Estimates from a network trained on simulations for possibly hypothetical materials (not calculations):

| Compound | Method | Remark | eWF [eV] |
|---|---|---|---|
| CoCr on top of HfSiO4 | ML-r2SCAN | a learned potential made the glass; this method failed a lab check | 4.33 |